Learned estimates of DFT results for possibly hypothetical materials (not simulated directly):

With ML-DFT-r2SCAN, we obtain for La2Ga6Sn intermetallic (P-3m1, no. 164) a longitudinal speed of sound of 4.1 km/s.